As$_{2}$GeSe$_{4}$ [Pnma, #62], (100) surface plane, from the bulk band edges by ML-hybrid DFT (HSE06) => conduction band minimum below the vacuum level 4.18 eV
Zr$_{3}$Cu$_{4}$Tc$_{3}$W$_{2}$O$_{20}$ [P2$_{1}$/c, #14] by ML-r²SCAN+U => estimated minimum direct band gap 0.88 eV